Machine-learning estimates, not calculations

4H-SiC, diffusing Ca interstitials with charge +2 by ML-r2SCAN → kinetic barrier to long-range diffusion 2.45 eV
rutile SnO2, As-on-O substitution with substitutional Zn on the Sn site as its nearest neighbour by ML-estimated HSE06 (remark: shallow levels aren't counted) → ε(-1/-2) measured down from the conduction band edge 0.1 eV
hexagonal La2O3 (P-3m1), nearest-neighbour pair of the Sr-on-La substitution and the C-on-La substitution by ML-HSE06 (remark: shallow levels aren't counted) → transition level above valence band (+2/+1) 0.71 eV
w-AlN, B_Al-W_Al complex by ML-HSE06 → binding energy (positive if they attract) (B_Al(0) + W_Al(+1) → B_Al–W_Al(+1)) 0.31 eV
BAs (F-43m), migration of interstitial tellurium, zinc-blende, charge +2 by surrogate HSE06 → migration energy 2.28 eV
β-Si3N4 (P63/m), P_N-Zn_Si complex by surrogate HSE06 (remark: shallow levels aren't counted) → (0/-1) level measured from the valence band maximum 2.1 eV
bixbyite In2O3, pair made of a P dopant on an O site and an interstitial vanadium atom by surrogate HSE06 → binding energy E_b for (P_{O}–vanadium_{i}) (q = +1) formed from P_{O} (q = -1) + vanadium_{i} (q = +2) (> 0 is attractive) 1.27 eV
monoclinic HfO2 (P21/c), first-neighbour pair formed by a single F atom replacing O and interstitial Ni by surrogate HSE06 → pair binding energy at total charge 0 0.58 eV
corundum (Al2O3), nearest-neighbor pair of substitutional W on the Al sublattice and Cd in place of one Al atom by ML-predicted HSE06 → binding energy (positive if they attract) (Cd_Al(-1) + W_Al(+3) → Cd_Al–W_Al(+2)) 1.43 eV
argutite (GeO2), F_i interstitial beside a Be atom at an interstitial site by ML-HSE06 (remark: shallow levels aren't counted) → thermodynamic +2/+1 level above the valence band 0.16 eV
Cu2O (Pn-3m), Sn on Cu's site next to interstitial vanadium (V, which isn't a vacancy) by estimated HSE (remark: shallow levels aren't counted) → triple donor level (3+/2+) above Ev 0.08 eV
diamond cubic Si (Fd-3m), Pd on Si's site next to interstitial O by estimated HSE06 → charge-conserving binding energy for Pd_Si(0) + O_i(0) → Pd_Si–O_i(0) 0.57 eV
fluorite CeO2, Ga on Ce's site next to a vacancy of Ce by surrogate HSE06 → charge-neutral pair binding energy 1.12 eV
C-type Sc2O3, complex of Mg occupying one Sc site and the K_Sc substitutional defect at nearest-neighbour separation by ML-HSE06 → binding energy for K_Sc(-2) + Mg_Sc(-1) → K_Sc–Mg_Sc(-3) -0.21 eV
orthorhombic Si2N2O, nearest-neighbor pair of a Fe interstitial and W in place of one Si atom by estimated HSE06 → binding energy of the pair in charge state +1 0.66 eV
CdTe (F-43m), mobile interstitial Si, q = -2, zinc-blende by ML-r2SCAN → long-range migration barrier 0.78 eV
monoclinic ZrO2 (P21/c), Li_Zr-O_i complex by ML-HSE06 → energy gain upon Li_Zr(-3) + O_i(-2) → Li_Zr–O_i(-5) -0.64 eV
ZnTe, diffusing Mn interstitials carrying total charge +2, zinc-blende by estimated r2SCAN → migration barrier 0.59 eV
Ge (Fd-3m), interstitial Si diffusion, diamond-cubic, charge 0 by ML-predicted HSE06 → diffusion barrier 0.66 eV
Hf0.5Zr0.5O2 in hafnia's polar orthorhombic form, with Hf and Zr in alternate (001) planes, In-on-Hf substitution adjacent to In occupying one Hf site by ML-HSE06 → fixed-charge binding energy (q = -2) -0.12 eV
crystalline InGaZnO4, with Ga and Zn ordered in rows, Ge_Zn-Be_i complex by ML-HSE06 (remark: shallow levels aren't counted) → E(+4/+2) − E_VBM 2.66 eV
bulk 2H-MoS2, fluorine on the sulfur site next to an O_i interstitial by surrogate HSE06 → binding energy for all-neutral constituents 0.51 eV
ZrSiO4, 0 state of the interstitial Cd atom, zircon-type by ML-r2SCAN → migration barrier 0.23 eV
h-BN (P63/mmc), complex of Sn in place of one B atom and a C atom at an interstitial site by surrogate HSE06 → binding energy for Sn_B(+1) + C_i(0) → Sn_B–C_i(+1) 1.01 eV